Surrogate-model predictions

HfB12 (110) on an AcH2 (110) substrate was studied in estimated r2SCAN+rVV10, where its work of separation per unit area equals 2.2 J/m2. Within estimated r2SCAN+rVV10, Na (111) on a MoSe2 (0001) substrate (remark: this method failed a lab check: work of separation) is found to have a work of separation per unit area of 0.7 J/m2. HfB12 (111) on a HfW2 (111) substrate was studied in estimated r2SCAN+rVV10, where its work of separation per unit area equals 8.23 J/m2. P213 PtAl(111) on P63/mmc LiNbO2(0001) was studied in estimated r2SCAN+rVV10 (remark: this method failed a lab check: work of separation), where its work of separation per unit area equals 1.49 J/m2.